Machine-learning estimates, not calculations

Crystal	Theory	Remark	Result
β-Mn-type Mo₃Al₂C(110) on top of fcc Al(110)	surrogate r2SCAN+rVV10	-	work of separation (WoS) 3.2 J m-2
orthorhombic PtGe₂(010) on top of rhombohedral InF₃(011̄2)	surrogate r2SCAN+rVV10	this method failed a lab check: work of separation	work of separation (WoS) 0.82 J m-2
orthorhombic ZrSi(010) on top of tetragonal NbTe₄(110)	surrogate r2SCAN+rVV10	-	work of separation (WoS) 0.9 J m-2
hexagonal TaB₂(0001) on top of MAX-phase Ti₂AlN(0001)	surrogate r2SCAN+rVV10	-	work of separation (WoS) 7.53 J m-2
monoclinic MgV₂O₆(001) on top of orthorhombic Na₂PtO₂(011)	surrogate r2SCAN+rVV10	-	work of separation (WoS) 0.83 J m-2
rhombohedral Ti₅Al₂C₃(0001) on top of hexagonal Hf₅Ge₃(0001)	surrogate r2SCAN+rVV10	-	work of separation (WoS) 3.88 J m-2
orthorhombic NiGe(011) on top of monoclinic Ni₅Ge₃(110)	surrogate r2SCAN+rVV10	-	work of separation (WoS) 2.81 J m-2
rhombohedral Sb(0001) on top of bcc W(111)	surrogate r2SCAN+rVV10	-	work of separation (WoS) 2.89 J m-2
interface between Re(0001) and TiSi(110) (FeB structure)	surrogate r2SCAN+rVV10	this method has passed no lab check, and failed one on pairs that react	interfacial cleavage energy 3.81 J m-2
interface between La(001) and OsO₂(110) (rutile structure)	surrogate r2SCAN+rVV10	this method has passed no lab check, and failed one on pairs that react	interfacial cleavage energy 4.59 J m-2
tetragonal Sn(110) on top of cubic InAs(110)	surrogate r2SCAN+rVV10	this method failed a lab check: work of separation	work of separation (WoS) 0.92 J m-2
tetragonal MnIr(110) on top of α-SrBr₂(001)	surrogate r2SCAN+rVV10	this method failed a lab check: work of separation	work of separation (WoS) 0.83 J m-2